# Properties predicted by machine learning for real and hypothetical materials (not first-principles results)

When a Tc vacancy (VTc) in Se4TcW (Cmm2) is calculated with ML-r2SCAN+rVV10 with HSE06 band edges (remark: further charges may be stable), the acceptor ionization energy (−1/0) is 0.50 eV.
We ran ML-r2SCAN+rVV10 with HSE06 band edges on N on Te's site in MgGeTe2 (R-3m) (remark: further charges may be stable) and found that its acceptor ionization energy (−1/0) is 0.00 eV.
We ran ML-DD-RSH-CAM on an Ir substitutional on Sn (IrSn) in Ba2Sn (Pnma) (remark: further charges may be stable) and found that its acceptor ionization energy (−1/0) is 0.33 eV.
We ran ML-r2SCAN with HSE06 band edges on N on Se's site in Cu2CdSnSe2S2 (C2) (remark: further charges may be stable) and found that its acceptor ionization energy (−1/0) is 0.11 eV.
We ran ML-r2SCAN with HSE06 band edges on a N substitutional on O (NO) in double perovskite O6Sr2TaY (remark: further charges may be stable) and found that its acceptor ionization energy (−1/0) is 2.16 eV.
We ran ML-r2SCAN with HSE06 band edges on a Ni substitutional on In (NiIn) in CaIn2O4 (Fd-3m) (remark: further charges may be stable) and found that its acceptor ionization energy (−1/0) is 2.28 eV.
We ran ML-r2SCAN with HSE06 band edges on a C substitutional on N (CN) in Hf2N4Zr (C2/m) (remark: further charges may be stable) and found that its acceptor ionization energy (−1/0) is 0.62 eV.
We ran ML-HSE06 hybrid DFT on a Mo vacancy (VMo) in BaMo2O6 (C2/c) (remark: further charges may be stable) and found that its acceptor ionization energy (−1/0) is 1.12 eV.
We ran ML-PBE0 on Te vacancy in Si2N2Te (Cmc21) (remark: further charges may be stable) and found that its acceptor ionization energy (−1/0) is 2.00 eV.
We ran ML-r2SCAN with HSE06 band edges on a Si substitutional on Sn (SiSn) in Ba2O3Sn (P63/mcm) (remark: further charges may be stable) and found that its acceptor ionization energy (−1/0) is 2.43 eV.
When P on Si's site in Cu2BeSiTe4 (I-42m) is calculated with ML-r2SCAN+rVV10 with HSE06 band edges (remark: further charges may be stable), the acceptor ionization energy (−1/0) is 0.51 eV.
When a N substitutional on O (NO) in O6Sc3Y (Ia-3) is calculated with ML-r2SCAN with HSE06 band edges (remark: further charges may be stable), the acceptor ionization energy (−1/0) is 2.14 eV.
We ran ML-r2SCAN with HSE06 band edges on a Cu-on-La antisite defect (CuLa) in CuLaSe2 (P21/c) (remark: further charges may be stable) and found that its acceptor ionization energy (−1/0) is 0.26 eV.
We ran ML-HSE06 hybrid DFT on a Li substitutional on Sr (LiSr) in CaSiSr (Pnma) (remark: further charges may be stable) and found that its acceptor ionization energy (−1/0) is 0.01 eV.
When a Cl substitutional on O (ClO) in Li2Na4O9P3 (P-3m1) is calculated with ML-HSE06 hybrid DFT (remark: further charges may be stable), the acceptor ionization energy (−1/0) is 3.46 eV.
We ran ML-HSE06 hybrid DFT on a Sb substitutional on Ge (SbGe) in α-Ge3N4 (remark: further charges may be stable) and found that its acceptor ionization energy (−1/0) is 3.08 eV.
We ran ML-HSE06 hybrid DFT on an As substitutional on S (AsS) in S2W (P63/mmc) (remark: further charges may be stable) and found that its acceptor ionization energy (−1/0) is 0.08 eV.
We ran ML-DD-RSH-CAM on a Li substitutional on Zn (LiZn) in As2SiZn (I-42d) (remark: further charges may be stable) and found that its acceptor ionization energy (−1/0) is 0.02 eV.
When Zr on Y's site in Y2Si2O7 (P21/m) is calculated with ML-r2SCAN with HSE06 band edges (remark: further charges may be stable), the acceptor ionization energy (−1/0) is 6.63 eV.
When a C substitutional on O (CO) in Ba3In2O6 (I4/mmm) is calculated with ML-r2SCAN with HSE06 band edges (remark: further charges may be stable), the acceptor ionization energy (−1/0) is 2.16 eV.
We ran ML-DD-RSH-CAM on a H interstitial (H_i) in Cd5S4Se (R3m) (remark: further charges may be stable) and found that its acceptor ionization energy (−1/0) is 2.31 eV.
When a N substitutional on O (NO) in cuprite (Cu2O) is calculated with ML-r2SCAN with HSE06 band edges (remark: further charges may be stable), the acceptor ionization energy (−1/0) is 0.60 eV.
When Cl vacancy in K5Te2S4Cl9 (Immm) is calculated with ML-r2SCAN+rVV10 with HSE06 band edges (remark: further charges may be stable), the acceptor ionization energy (−1/0) is 1.68 eV.
When Al on Si's site in ScSi2O6 (P-1) is calculated with ML-HSE06 hybrid DFT (remark: further charges may be stable), the acceptor ionization energy (−1/0) is 1.09 eV.